Predictions of a model fitted to DFT for real and hypothetical materials (not simulated directly)

We ran ML-HSE06 with spin–orbit coupling on the InxGa1−xAs (x = 0.3125)/AlxGa1−xAs (x = 0.375) heterojunction on a (001) GaAs substrate and found that its predicted band gap Eg of Al0.375Ga0.625As is 1.82 eV. We ran ML-r²SCAN on YGe2Pd9 in #166 and found that its ρ × λ (best axis) is 17.7 ×10⁻¹⁶ Ω m². When Sn2ZrCa4Se3S5 in #29 is calculated with ML-r2SCAN+rVV10, the hydrostatic pressure coefficient of the energy gap is -109 meV/GPa. When V3GaO9 in #9 is calculated with ML-r²SCAN, the gravimetric heat capacity at constant volume (298 K) is 0.637 J/g·K.